Estimates from a network trained on simulations for real and hypothetical materials

When the AlGaSb<sub>2</sub>(110)–LaIr<sub>5</sub> interface is calculated with ML-r2SCAN with HSE06 band edges (remark: this method failed a lab check), the electron barrier is 0.40 eV.
We ran ML-DFT-r2SCAN on the AlGaN<sub>2</sub>(10-10)–Ag interface and found that its interface energy is 2.09 J/m².
We ran ML-DFT-r2SCAN on a Bi<sub>3</sub>Lu gate on a-Al<sub>2</sub>O<sub>3</sub> (remark: a learned potential made the glass; this method failed a lab check) and found that its effective work function is 3.87 eV.
We ran ML-r2SCAN+rVV10 on Os(0001) on Re-ended ReB2(0001) (rhenium diboride structure) (remark: this method failed a lab check) and found that its work of separation is 6.01 J/m².
When single-layer SnO supported on Ti<sub>3</sub>C<sub>2</sub>Cl<sub>2</sub> is calculated with ML-r2SCAN+rVV10 with HSE06 band edges (remark: this method failed a lab check), the electron barrier is 2.50 eV.
When the (100) surface of SrSnSe2 in Fd-3m is calculated with ML-r2SCAN+rVV10, the ionization energy is 4.20 eV.
We ran ML-r2SCAN+rVV10 on In4Se3S in R3 (remark: without LO-TO splitting) and found that its highest zone-center phonon frequency is 274 cm-1.
We ran an ML model of a learned potential on non-crystalline germanium magnesium oxynitride (Ge<sub>0.63</sub>Mg<sub>0.37</sub>O<sub>0.832</sub>N<sub>0.532</sub>) and found that its density is 3.68 g/cm³.
When CaNb<sub>2</sub>Ni<sub>20</sub> in Fd-3m, No. 227 is calculated with ML-DFT-r2SCAN, the estimated band gap is 0.00 eV.
We ran ML-DFT-r2SCAN on K2MgRuH6 in P-3m1 (remark: without LO-TO splitting) and found that its highest zone-center phonon frequency is 1833 cm-1.
When Li<sub>3</sub>Mn<sub>4</sub>Sn<sub>11</sub>GeAu<sub>4</sub> in P-3m1, No. 164 is calculated with ML-DFT-r2SCAN, the phonon-limited resistivity at 300 K is 53 μΩ cm.
We ran ML-r2SCAN+rVV10 on ZnIn<sub>2</sub>Se<sub>4</sub> in I-4, No. 82 and found that its static dielectric constant is 10.2.